Learned estimates of DFT results for possibly hypothetical materials (not first-principles results)

Crystal; Space group; Method; High-frequency dielectric constant
Mn3Al4S6Br3Cl3; P4mm; ML-HSE06 hybrid DFT; 3.75